In place of calculations or measurements, all entries below give a machine-learned model's estimate of what the named method would yield. Some random noise has been added.

In this work, the segregation energy for Ta3Sn on Si(111) with substitutional N on the Si site at the interface (remark: an idealized interface) at the ML-predicted r2SCAN level is about -3.1 eV.
In ML-predicted r2SCAN, the segregation energy (energy change on moving the dopant from inside the semiconductor to its most stable interface site) associated with an interface between GdSi (FeB type) and SiGe(001) containing the N_Si substitutional defect (remark: an idealized interface) is -5.8 eV.
The entry for Cl at an interstitial site at the Si(110) face beneath a layer of Pd (remark: an idealized interface) records the ML-predicted r2SCAN interface segregation energy (lowest-energy interface site minus semiconductor bulk site) as about -2.9 eV.
ML-predicted r2SCAN puts the interfacial segregation energy (energy at the preferred interface site, taking the semiconductor interior as zero) for interstitial vanadium at the amorphous HfTiO4/Si(001) interface (remark: an idealized interface; a learned potential made the glass) at -0.1 eV.
Property: segregation energy (dopant energy at the best interface site minus that inside the semiconductor); system: a single Se atom replacing Si at the interface of Si(111) with an overlayer of Mo3Ge (A15) (remark: an idealized interface); ML-predicted r2SCAN value: -2.41 eV.
According to ML-predicted r2SCAN, the segregation energy (negative when the best interface site is more stable than a site inside the semiconductor) for one Mg atom in place of a host Ge atom at the plane of contact between ScGe (CrB type) and Ge(001) (remark: an idealized interface) equals -1.8 eV.
For the dopant segregation energy (positive if the dopant prefers the semiconductor interior to every interface site) of a single Te atom replacing Si at the V5Si3/SiGe(110) interface (remark: an idealized interface), ML-predicted r2SCAN yields -2.3 eV.
For an interface between amorphous Al0.6Si0.4O1.7 and Si(001) containing the Pd interstitial (remark: an idealized interface; a learned potential made the glass), we find the ML-predicted r2SCAN minimum segregation energy (interface minus semiconductor interior, at the most favourable site) to be -0.4 eV.
ML-predicted r2SCAN predicts the segregation energy per dopant atom for Nb at an interstitial site at the plane of contact between ScGe and SiGe(001) (remark: an idealized interface) to be about -1.4 eV.
Going by ML-predicted r2SCAN, the minimum segregation energy (interface minus semiconductor interior, at the most favourable site) for an interstitial Zr atom at the plane of contact between Nb3Ga and Si(111) (remark: an idealized interface) should be about -3.6 eV.
